Machine-learning estimates, not calculations

α-quartz silicon dioxide, substitutional Be on the Si site next to substitutional N on the O site / estimated HSE06 / binding energy for (Be_{Si}–N_{O})[−2] from Be_{Si}[−2] + N_{O}[0] (energy cost of separating the pair): -0.03 eV
calcium fluoride in Fm-3m, substitutional Mo on the Ca site next to a native Ca interstitial / ML-predicted HSE06 (remark: shallow levels aren't counted) / (+4/+3) transition level above the valence band: 3.65 eV
zinc sulphide in F-43m, vacancy-mediated Y diffusion on the Zn sublattice, zinc-blende, singly negative / estimated r²SCAN / migration barrier: 1.57 eV
IGZO in P2/m, substitutional Hf on the Ga site next to substitutional Mg on the Ga site, compositionally ordered alloy / ML-estimated HSE06 (remark: shallow levels aren't counted) / (+1/0) donor level above the valence band: 0.09 eV
carbon in Fd-3m, substitutional Sc atom next to a Be interstitial defect / ML-estimated HSE06 (remark: shallow levels aren't counted) / (+2/+1) double donor level above the valence band: 0.04 eV
tetragonal STO, substitutional La on the Ti site next to substitutional P on the O site / estimated HSE06 / binding energy for (La_{Ti}–P_{O})[+4] from La_{Ti}[−1] + P_{O}[+5] (energy cost of separating the pair): 0.57 eV
ordered Hf0.5Zr0.5O2 in Pc, substitutional Mg on the Zr site next to substitutional W on the Hf site, compositionally ordered alloy / ML-estimated HSE06 / binding energy for (Mg_{Zr}–W_{Hf})[−5] from Mg_{Zr}[−2] + W_{Hf}[−3] (energy cost of separating the pair): -0.66 eV
rutile stannic oxide, substitutional In on the Sn site next to substitutional Zr on the Sn site / ML-predicted HSE06 (remark: shallow levels aren't counted) / (0/−1) acceptor level above the valence band: 0.77 eV
hexagonal gallium(III) nitride, substitutional Zr on the Ga site next to a native Ga interstitial / ML-HSE06 (remark: shallow levels aren't counted) / (+1/0) donor level above the valence band: 2.83 eV
wurtzite ZnO in P63mc, B on Zn's site next to interstitial Cl / ML-HSE06 / binding energy for Fermi level at the valence band maximum (energy cost of separating the pair): 0 eV
monoclinic ZrO2 in P21/c, Sr on Zr's site next to Ta on Zr's site / surrogate HSE06 / binding energy for Fermi level at the conduction band minimum (energy cost of separating the pair): 0.13 eV
wurtzite beryllia in P6_3mc, substitutional N on the O site next to substitutional Si on the O site / ML-predicted HSE06 (remark: shallow levels aren't counted) / (+1/0) donor level above the valence band: 4.15 eV
diamond-cubic germanium in Fd-3m, substitutional Pd atom next to a F interstitial defect / ML-estimated HSE06 (remark: shallow levels aren't counted) / (−1/−2) double acceptor level above the valence band: 0.72 eV
tungstenite (tungsten disulphide) in P6_3/mmc, substitutional Ba on the W site next to substitutional Sn on the W site / ML-estimated HSE06 (remark: shallow levels aren't counted) / (0/−1) acceptor level above the valence band: 0.37 eV
2H-MoS2 in P63/mmc, Cl on S's site next to interstitial F / ML-HSE06 / binding energy for Fermi level at the valence band maximum (energy cost of separating the pair): 0.73 eV
zinc-blende Si0.5Ge0.5, substitutional Ga on the Si site next to substitutional W on the Si site, compositionally ordered alloy / ML-HSE06 / binding energy for neutral defects (energy cost of separating the pair): 1.02 eV
zinc-blende gallium(III) arsenide in F-43m, H interstitial defect next to a Li interstitial defect / ML-HSE06 / binding energy for Fermi level in the middle of the gap (energy cost of separating the pair): 0.34 eV
Si in Fd-3m, Mg migration by the vacancy mechanism, diamond-cubic, on Si's site, paired with a vacancy of Si, charge 0 / ML-estimated HSE06 / migration barrier: 1.68 eV
4H-silicon carbide, substitutional P on the Si site next to a Cr interstitial defect / estimated HSE06 / binding energy for (P_{Si}–Cr_{i})[+1] from P_{Si}[+1] + Cr_{i}[0] (energy cost of separating the pair): 0.42 eV
monoclinic HfO2 in P21/c, P on Hf's site next to interstitial Cr / surrogate HSE06 / binding energy for (P_{Hf}–Cr_{i})[−3] from P_{Hf}[−2] + Cr_{i}[−1] (energy cost of separating the pair): 2.01 eV
TaN in P-6m2, Au migration by the vacancy mechanism, WC-type, on N's site, paired with a vacancy of N / surrogate r²SCAN / migration barrier: 4.83 eV
CuAu-I ordered In0.5Ga0.5As, substitutional Na on the Ga site next to substitutional Si on the Ga site, compositionally ordered alloy / surrogate HSE06 / binding energy for neutral defects (energy cost of separating the pair): 1.02 eV
monoclinic gallium(III) oxide, substitutional W on the Ga site next to an O vacancy defect / ML-HSE06 (remark: shallow levels aren't counted) / (+1/0) donor level above the valence band: 3.37 eV
ceria (CeO2) in Fm-3m, vacancy of Ce next to interstitial N / ML-HSE06 / binding energy for Fermi level in the middle of the gap (energy cost of separating the pair): 3.68 eV